A fitted model's guesses for known or invented materials:

Crystal; Space group; Theory; Remark; Result
Ga5InTi6; Immm; ML-r2SCAN; -; plasma frequency 3.90 eV
melt-quenched amorphous gold-aluminum-zirconium (59 at.% Au, 26 at.% Al and 15 at.% Zr); -; ML-r2SCAN; "a learned potential made the glass; the modulus is about 15% above a fully relaxed glass's"; Young's modulus 94 GPa